Neural-network predictions for known or invented materials:

Calculations on P-62m Pd2Si(10-10) on Pm-3m CsPbF3(100) with ML-r2SCAN+rVV10 with HSE06 band edges (remark: this method failed a lab check) yield an Ec − EF at the interface of 1.75 eV.

Calculations on BaNi2(AsO4)2 (R-3) with ML-HSE06, on the structure from r2SCAN+U yield an electronic contribution to the dielectric constant of 3.34.